ML-HSE06 gives the (110) surface of ZrHf3O8 in C2/m (from the bulk band edges) an ionization energy of 7.52 eV.